Surrogate-model predictions

When the N$_\text{O}$–Ni$_\text{La}$ center in hexagonal La$_{2}$O$_{3}$ is calculated with ML-HSE06, the E$_{bind}$ (positive means attraction) for Fermi level in the middle of the gap is 0.29 eV.

When interstitial F next to interstitial Li in monoclinic HfO2 (P21/c) is calculated with estimated HSE06, the E$_{bind}$ (positive means attraction) for F$_\text{i}^{0}$ + Li$_\text{i}^{+1}$ ⇌ (F$_\text{i}$-Li$_\text{i}$)$^{+1}$ is 0.45 eV.

When In on Al's site next to Ti on Al's site in wurtzite AlN (P63mc) is calculated with estimated HSE06, the E$_{bind}$ (positive means attraction) for In$_\text{Al}^{0}$ + Ti$_\text{Al}^{0}$ ⇌ (In$_\text{Al}$-Ti$_\text{Al}$)$^{0}$ is 0.03 eV.

When Li on Ga's site next to a vacancy of Ga in wurtzite GaN (P63mc) is calculated with ML-predicted HSE06, the E$_{bind}$ (positive means attraction) for Fermi level at the conduction band minimum is -2.25 eV.

We ran ML-estimated HSE06 on the Al$_\text{Mo}$–Cl$_\text{S}$ center in 2H-MoS$_{2}$ and found that its E$_{bind}$ (positive means attraction) for Al$_\text{Mo}^{-2}$ + Cl$_\text{S}^{0}$ ⇌ (Al$_\text{Mo}$-Cl$_\text{S}$)$^{-2}$ is 1.6 eV.

We ran surrogate HSE06 on Ag on Si's site next to interstitial Be in zinc-blende SiGe (F-43m) (an ordered alloy) and found that its E$_{bind}$ (positive means attraction) for neutral pair from neutral constituents is 1.25 eV.

We ran ML-predicted HSE06 on P on Ga's site next to Zn on Ga's site in zinc-blende GaAs (F-43m) and found that its E$_{bind}$ (positive means attraction) for P$_\text{Ga}^{0}$ + Zn$_\text{Ga}^{-1}$ ⇌ (P$_\text{Ga}$-Zn$_\text{Ga}$)$^{-1}$ is 0.12 eV.

We ran surrogate HSE06 on Cu on Zr's site next to interstitial O in monoclinic ZrO2 (P21/c) and found that its E$_{bind}$ (positive means attraction) for Cu$_\text{Zr}^{-1}$ + O$_\text{i}^{+2}$ ⇌ (Cu$_\text{Zr}$-O$_\text{i}$)$^{+1}$ is 1.66 eV.

When the Fe$_\text{Zn}$–Ge$_\text{Zn}$ center in wurtzite ZnO is calculated with ML-estimated HSE06, the E$_{bind}$ (positive means attraction) for Fermi level in the middle of the gap is -0.39 eV.

We ran ML-HSE06 on the Br$_\text{O}$–F$_\text{O}$ center in c-In$_{2}$O$_{3}$ and found that its E$_{bind}$ (positive means attraction) for neutral pair from neutral constituents is -0.21 eV.

When the Zr$_\text{Ga}$–Li$_\text{i}$ center in monoclinic Ga$_{2}$O$_{3}$ is calculated with ML-HSE06, the E$_{bind}$ (positive means attraction) for neutral pair from neutral constituents is -0.39 eV.

When In on Ga's site next to Re on Ga's site in zinc-blende GaSb (F-43m) is calculated with estimated HSE06, the E$_{bind}$ (positive means attraction) for neutral pair from neutral constituents is 0.08 eV.